crystal & theory & remark & result \\
\hline
ScRh$_{3}$(100)/SrSe(100) interface & ML-r²SCAN+rVV10 with HSE06 band edges & this method failed a lab check & n-type Schottky barrier height 0.71 eV \\
film of AuGa on Si(111) & ML-r²SCAN & - & interface energy E$_{int}$ 0.65 J m⁻² \\